Estimated by a model fitted to DFT

When Au(110)/TaSi2(10-10) is calculated with ML-r2SCAN+rVV10, the W_sep is 3.1 J/m².
When ZrMo2(110)/Mg2Ge(110) is calculated with ML-r2SCAN+rVV10 (remark: this method failed a lab check: work of separation), the W_sep is 2.8 J/m².
We ran ML-r2SCAN+rVV10 on YbHg(110)/Nb3Al2C(110) and found that its W_sep is 2.4 J/m².
We ran ML-r2SCAN+rVV10 on Ba(110) on TiB(101) (FeB structure) (remark: this method has passed no lab check, and failed one on pairs that react) and found that its W_sep is 2 J/m².
When Hf3AlN(010)/trigonal La2O3(0001) is calculated with ML-r2SCAN+rVV10 (remark: this method failed a lab check: work of separation), the W_sep is 2 J/m².
When LaPd3(111)/Bi2Te3(0001) is calculated with ML-r2SCAN+rVV10 (remark: this method failed a lab check: work of separation), the W_sep is 1.2 J/m².
When hexagonal Si3N4(0001)/SbI3(0001) is calculated with ML-r2SCAN+rVV10, the W_sep is 0.8 J/m².
We ran ML-r2SCAN+rVV10 on P-3m1 PdTe2(0001) on R-3m RbDyS2(0001) (remark: this method failed a lab check: work of separation) and found that its W_sep is 0.3 J/m².
We ran ML-r2SCAN+rVV10 on hexagonal C(0001)/CdP2(110) (remark: this method failed a lab check: work of separation) and found that its W_sep is 0.3 J/m².
We ran ML-r2SCAN+rVV10 on LuRh2(100)/ZrRh3(100) and found that its W_sep is 3.8 J/m².
When LaGa2(0001)/PdHg(110) is calculated with ML-r2SCAN+rVV10, the W_sep is 2.4 J/m².
When ZrN(100)/Bi(01-12) is calculated with ML-r2SCAN+rVV10, the W_sep is 1.3 J/m².
We ran ML-r2SCAN+rVV10 on ScGe2(010)/Nb5Se4(110) and found that its W_sep is 1.5 J/m².
When P4/mmm CoPt(100) on Fm-3m MgO(100) is calculated with ML-r2SCAN+rVV10 (remark: this method failed a lab check: work of separation), the W_sep is 1.1 J/m².
We ran ML-r2SCAN+rVV10 on P63/mmc Ta4AlC3(0001) on Ccce AuSn4(010) and found that its W_sep is 3 J/m².
We ran ML-r2SCAN+rVV10 on ScAs(100)/LuPd(100) and found that its W_sep is 2 J/m².
When Si(111)/HgCdTe2(001) [zincblende (100)] is calculated with ML-r2SCAN+rVV10, the W_sep is 1.3 J/m².
We ran ML-r2SCAN+rVV10 on Cmcm ZrSi2(021) on P63/mmc Tc(10-11) and found that its W_sep is 4.6 J/m².
We ran ML-r2SCAN+rVV10 on Ni2In3(0001)/Ti2O(0001) and found that its W_sep is 3.2 J/m².
When TaSe3(001)/WC(10-10) is calculated with ML-r2SCAN+rVV10, the W_sep is 1 J/m².
We ran ML-r2SCAN+rVV10 on Pm-3m HoRh(111) on Fm-3m LaH2(111) and found that its W_sep is 2.2 J/m².
We ran ML-r2SCAN+rVV10 on Pm-3m Mg3NF3(100) on R3m GeTe(11-20) and found that its W_sep is 0.4 J/m².
We ran ML-r2SCAN+rVV10 on PtGe2(110)/MnGa(001) and found that its W_sep is 2.8 J/m².
We ran ML-r2SCAN+rVV10 on CrO2(100)/ScN(100) (remark: this method failed a lab check: work of separation) and found that its W_sep is 2.1 J/m².